At the ML-r2SCAN+U level, a neutral O vacancy (V_O) in orthorhombic Rh2Mo3O12 (Cmmm) (O-rich limit) shows a defect formation energy of 2.86 eV.
According to ML-r2SCAN+rVV10, a neutral O vacancy (V_O) in monoclinic Sr4Mo4H22C12O13 (P21) (O-rich limit) has a defect formation energy of 4.53 eV.
According to ML-LDA, a neutral Mn vacancy in TaMn2 (I4/mmm) (Mn-rich) has a defect formation energy of 2.20 eV.
According to ML-r²SCAN, a neutral Hf vacancy (V_Hf) in hexagonal Hf6PtSn2 (P-62m) (Hf-rich limit) has a defect formation energy of 2.74 eV.